ML-r2SCAN meta-GGA predicts that non-crystalline SiN:H (39 at.% Si, 34 at.% N and 27 at.% H, 2.112 g/cm3) (remark: a learned potential made the glass) has a static relative permittivity of 6.43.
ML-r2SCAN meta-GGA predicts that amorphous Sn70Mg18Al12 oxide (remark: a learned potential made the glass) has a static relative permittivity of 13.5.